ML-r2SCAN meta-GGA predicts that Si<sub>0.49</sub>Y<sub>0.43</sub>Nb<sub>0.08</sub>O<sub>1.825</sub> glass (remark: a learned potential made the glass) has a static relative permittivity of 11.
ML-r2SCAN meta-GGA predicts that Hf<sub>0.55</sub>Lu<sub>0.32</sub>La<sub>0.13</sub>O<sub>1.775</sub> glass (remark: a learned potential made the glass) has a static relative permittivity of 18.
ML-r2SCAN meta-GGA gives amorphous La91Ga9 oxide (remark: a learned potential made the glass) a static relative permittivity of 26.
ML-r2SCAN meta-GGA predicts that N<sub>11</sub>O<sub>8</sub>Si<sub>81</sub> glass (2.374 g/cm3) (remark: a learned potential made the glass) has a static relative permittivity of 15.
ML-r2SCAN meta-GGA gives amorphous Sb24Se49Te18S9 (remark: a learned potential made the glass) a static relative permittivity of 26.
ML-r2SCAN meta-GGA predicts that Si<sub>0.43</sub>Hf<sub>0.29</sub>Mg<sub>0.28</sub>O<sub>1.72</sub> glass (remark: a learned potential made the glass) has a static relative permittivity of 9.
ML-r2SCAN meta-GGA gives Sn<sub>0.47</sub>Si<sub>0.35</sub>Zn<sub>0.18</sub>O<sub>1.82</sub> glass (remark: a learned potential made the glass) a static relative permittivity of 10.
ML-r2SCAN meta-GGA predicts that SiHfO<sub>x</sub>N<sub>y</sub> glass (Si:Hf = 86:14, O:N = 86:14) (remark: a learned potential made the glass) has a static relative permittivity of 5.6.